ML estimates for known or invented materials:

Formula & Space group & Method & E_CB2 − E_CB1 [eV] \\
\hline
Ag4Sn2Ge2TeSeS6 & P1 & ML-r2SCAN & 0.47 \\
CsAlAs2SeS4 & P1 & ML-r2SCAN+rVV10 & 0.38 \\
BaTaSbO6 & P-31c & ML-r2SCAN & 0.11 \\
Hg2CdSeS2 & P21 & ML-r2SCAN & 1.67 \\
CsInAl2Cl8 & R-3 & ML-r2SCAN+rVV10 & 0.40 \\
Sr2ZnP2 & Ibam & ML-r2SCAN+rVV10 & 0.26 \\
BiCd3GaO6 & R3m & ML-r2SCAN & 1.32 \\
TiMgInTe3 & Cm & ML-r2SCAN+rVV10 & 0.22 \\
Y6PtI10 & P-1 & ML-r2SCAN+rVV10 & 0.28 \\
La3AuGeS7 & P63 & ML-r2SCAN & 0.32 \\
BeGaF5 & Immm & ML-r2SCAN & 3.94 \\
KTl2BS3 & P21/m & ML-r2SCAN+rVV10 & 0.27 \\
C13H12FN3O3 & Cc & ML-r2SCAN+rVV10 & 0.00 \\
C12H14N2O7S & P-1 & ML-r2SCAN+rVV10 & 0.12 \\
Na3Si(NO3)Cl6 & P63/mmc & ML-r2SCAN & 0.04 \\
Cd2TiO4 & C2 & ML-r2SCAN & 1.09 \\